Provenance: each value below was estimated by a machine-learned model emulating the named method, and none was calculated or measured. Some random noise has been added.

The predicted binding energy (positive if they attract) (between neutral defects) for the Ba–Au complex (Ba(Ge)–Au(i)) in diamond-cubic Ge (Fd-3m, #227), using ML-HSE06, is 2.0 eV.
Method: ML-HSE06; property: pairing energy for neutral pair from neutral constituents (energy released on pairing); structure: a Zn_i-W_Ge pair in α-Ge; value: 1.8 eV.
[ML-HSE06] The incremental binding energy (separate cluster and interstitial minus the combined complex, all neutral) for Ni at an interstitial site trapped by a complex of one vacancy and three S on adjoining lattice sites in Si-I is 1.28 eV.
The ML-HSE06 result for the association energy (> 0 is attractive) for neutral defects of Na on Ge's site next to interstitial N in zinc-blende SiGe (F-43m, an ordered alloy) is 2.61 eV.
The segregation energy (negative when the best interface site is more stable than a site inside the semiconductor) that ML-r²SCAN assigns to Bi substituting for Si placed at the Y-on-Si (111) interface (remark: an idealized interface) is -2.4 eV.
The value we adopt for the ML-HSE06 binding energy (positive if they attract) (between neutral defects) of F on the Te site paired with interstitial Hf (F_Te–Hf_i) in zinc blende CdTe is about 1.9 eV.
Based on ML-r²SCAN, the impurity-modified work of separation for rutile-structured RuO₂ (100) coated with Ni (111), with N impurities at 1.8e14 cm⁻² at the boundary (remark: not checked against measurements) is estimated at 2.0 J/m^2.
Applied to the Rh (001)/spinel-structured ZnGa₂O₄ (001) stack with 4.3e14 C atoms per square centimetre between the layers (remark: this method failed a lab check: a work of adhesion's change between two substrates), ML-r2SCAN+rVV10 gives the relaxed work of separation (cost per unit area of detaching the film, with the impurity on the more favourable face) as 1.1 J/m^2.
The ML-HSE06 value of the neutral binding energy (referenced to the two isolated neutral defects, positive if pairing is favoured) for As occupying one Mo site and the V_Te defect in adjacent positions in the single-layer MoTe₂ lattice is 1.7 eV.
Note on a pair made of H at an interstitial site and In at the B position (H_i–In_B) in zinc-blende BN: binding energy (positive if they attract) (between neutral defects) with ML-HSE06 is 0.89 eV.
